Task: estimate the ML-r²SCAN+rVV10 result for amorphous Hf₀.₆₂La₀.₃₈O₁.₄₇₉N₀.₂₂₁ (remark: a learned potential made the glass).
Answer: formation energy -3.47 eV/atom

Task: estimate the ML-HSE06, on the structure from r²SCAN+U result for VMg₄O₅ [No. 12].
Answer: electronic permittivity 3.33

Task: estimate the ML-r2SCAN result for Zr3Ir on 4H-SiC(0001).
Answer: interface energy 0.67 J/m²

Task: estimate the ML-r²SCANh result for TiPdSi [F-43m].
Answer: predicted band gap 1.21 eV

Task: estimate the ML-r²SCAN+rVV10 with HSE06 band edges result for Rb₂HgO₂(001) (I4/mmm) covered by ErSb(100) (Fm3̄m) (remark: this method failed a lab check; 4f levels left out).
Answer: electron barrier 2.48 eV

Q: What does ML-r²SCAN+rVV10 give for AuSn(101̄1) (P6₃/mmc) on RuP₂(101) (Pnnm) (remark: this method failed a lab check)?
A: The work of separation is 2.02 J/m².

Q: What does ML-r2SCAN give for MoNbTa [No. 107]?
A: The bulk modulus is 215 GPa.

Q: What does ML-r2SCAN give for the HfNd₂S₅ (110) surface [No. 62] (from the bulk band edges) (remark: 4f levels left out)?
A: The ionization potential is 5.49 eV.

Task: estimate the ML-r2SCAN result for the Ta₁₂ZnSn₅GeMo₅ (112) surface [No. 71].
Answer: surface energy 2.12 J/m²

Q: What does ML-r²SCAN+rVV10 give for In₂O₃–Nb₂O₅–SiO₂ glass (61.5 mol% In₂O₃, 22 mol% Nb₂O₅, 16.5 mol% SiO₂) (remark: a learned potential made the glass)?
A: The Young's modulus is 97 GPa.

Task: estimate the ML-r2SCAN result for Sn₂IrTi₂ [No. 127].
Answer: shear modulus 53 GPa

Task: estimate the ML-r²SCAN with HSE06 band edges result for a ScRu/BeTe(110) stack (remark: this method failed a lab check).
Answer: electron barrier 1.50 eV

Q: What does ML-r²SCAN+D3 give for Se₄₁Te₄₀Sb₁₀Ge₉ glass (remark: a learned potential made the glass)?
A: The predicted gap without tail states is 1.15 eV.

Q: What does ML-r²SCAN+rVV10 give for La₂Ta₆BW₃O₃ [No. 143]?
A: The energy of formation is -1.17 eV per atom.

Task: estimate the ML-r2SCAN result for Zn₃PdSc₄ [No. 123].
Answer: predicted band gap 0.00 eV

Task: estimate the ML-r²SCAN+rVV10 result for P63/mmc Re(0001) on Pnma FeB(001) (remark: this method failed a lab check).
Answer: work of separation 5.03 J/m²